Machine-learning estimates, not calculations

1. monoclinic HfO2 in P21/c, Be on Hf's site next to W on Hf's site: ML-HSE06 pairing energy for Fermi level at the host's own trapped hole's level (> 0 is attractive) -0.2 eV